Values estimated by a neural network for materials that may not exist (not first-principles results):

Formula; Space group; Theory; Phonon free energy F_ph(1000 K) [meV/atom]
tetragonal TlCr3Sb4O16; #109; ML-r²SCAN+U; -181